Sn(100)/1L PbI2 by ML-r2SCAN+rVV10 → unrelaxed work of separation 0.25 J/m²
Sb(0001)/1L WSe2 by ML-r2SCAN+rVV10 → unrelaxed work of separation 0.26 J/m²
Cu(111)/1L TiS3 by ML-r2SCAN+rVV10 → unrelaxed work of separation 1.35 J/m²
monolayer MoS2 on In(001) by ML-r2SCAN+rVV10 → unrelaxed work of separation 0.43 J/m²
WSi2(110)/1L MoS2 by ML-r2SCAN+rVV10 → unrelaxed work of separation 0.95 J/m²
NiSi2(110)/1L α-In2Se3 (octahedral In down) by ML-r2SCAN+rVV10 → unrelaxed work of separation 0.71 J/m²
monolayer MoS2 on Zn(0001) by ML-r2SCAN+rVV10 → unrelaxed work of separation 0.47 J/m²
Ti3C2Cl2/1L MoSSe (Se side down) by ML-r2SCAN+rVV10 → unrelaxed work of separation 0.29 J/m²
monolayer WS2 on PdBi2 by ML-r2SCAN+rVV10 → unrelaxed work of separation 0.34 J/m²
TiC(100)/1L PtS2 by ML-r2SCAN+rVV10 → unrelaxed work of separation 0.69 J/m²
Pb(100)/1L MoSSe (Se side down) by ML-r2SCAN+rVV10 → unrelaxed work of separation 0.38 J/m²
monolayer WS2 on NiAl(110) by ML-r2SCAN+rVV10 → unrelaxed work of separation 0.58 J/m²
Cu(110)/1L WSSe (Se side down) by ML-r2SCAN+rVV10 → unrelaxed work of separation 0.87 J/m²
Y(0001)/1L Bi2Se3 by ML-r2SCAN+rVV10 → unrelaxed work of separation 5.33 J/m²
monolayer ZrNCl on NbSe2 by ML-r2SCAN+rVV10 → unrelaxed work of separation 0.23 J/m²
monolayer GaS on Fe(110) by ML-r2SCAN+rVV10 → unrelaxed work of separation 1.14 J/m²
Al(111)/1L α-In2Se3 (octahedral In down) by ML-r2SCAN+rVV10 → unrelaxed work of separation 0.87 J/m²
monolayer PdSe2 on Ti3C2Cl2 by ML-r2SCAN+rVV10 → unrelaxed work of separation 0.21 J/m²
Pd(100)/1L SnS by ML-r2SCAN+rVV10 → unrelaxed work of separation 2.48 J/m²
monolayer BiOI on Sn(101) by ML-r2SCAN+rVV10 → unrelaxed work of separation 0.27 J/m²
AuIn2(111)/1L BiOI by ML-r2SCAN+rVV10 → unrelaxed work of separation 0.30 J/m²
Pd(100)/1L GaS by ML-r2SCAN+rVV10 → unrelaxed work of separation 1.33 J/m²
Ni(100)/1L ZrS2 by ML-r2SCAN+rVV10 → unrelaxed work of separation 2.08 J/m²
monolayer GeSe on Ni(100) by ML-r2SCAN+rVV10 → unrelaxed work of separation 3.47 J/m²
Ti3C2Cl2/1L MoS2 by ML-r2SCAN+rVV10 → unrelaxed work of separation 0.29 J/m²
In(001)/1L α-In2Se3 (octahedral In down) by ML-r2SCAN+rVV10 → unrelaxed work of separation 0.51 J/m²
PdBi2/1L SnO by ML-r2SCAN+rVV10 → unrelaxed work of separation 0.25 J/m²
AuIn2(111)/1L SnSe2 by ML-r2SCAN+rVV10 → unrelaxed work of separation 0.83 J/m²
Ga(010)/1L ZrSe3 by ML-r2SCAN+rVV10 → unrelaxed work of separation 1.26 J/m²
monolayer SnS on TaC(100) by ML-r2SCAN+rVV10 → unrelaxed work of separation 0.83 J/m²
monolayer PtSe2 on Hf(10-10) by ML-r2SCAN+rVV10 → unrelaxed work of separation 4.55 J/m²
RuO2(110)/1L phosphorene by ML-r2SCAN+rVV10 → unrelaxed work of separation 2.14 J/m²